Properties predicted by machine learning for known or invented materials

Q: What does ML-DD-r²SCANH with spin-orbit coupling give for triclinic BaBe₂SiGeO₇ [P1̄, triclinic]?
A: The predicted band gap is 8.4 eV.

Q: What does ML-r²SCAN+rVV10 give for a-Ge₁₇Sb₁₈Te₅₂Se₁₃ (remark: a learned potential made the glass)?
A: The Young's modulus is 20 GPa.